Surrogate-model predictions

{"compound": "wurtzite AlN", "system": "vacancy left by a missing N atom next to one Fe atom in an interstitial position", "method": "ML-HSE06", "pair binding energy at total charge -2 [eV]": 2.22}
{"compound": "wurtzite GaN", "space_group": "P63mc", "system": "Nb at a Ga site next to a Cu interstitial", "method": "surrogate HSE06", "binding energy in the neutral charge state [eV]": 0.98}
{"compound": "diamond cubic Si", "space_group": "Fd-3m", "system": "Ag atom occupying a Si site paired with a Li_Si substitution", "method": "estimated HSE06", "complex binding energy with E_F at the valence band's top [eV]": 2.15}
{"compound": "rutile SnO2", "system": "C_O-Sc_Sn complex", "method": "estimated HSE06", "binding energy (positive if they attract) (between neutral defects) [eV]": 3.15}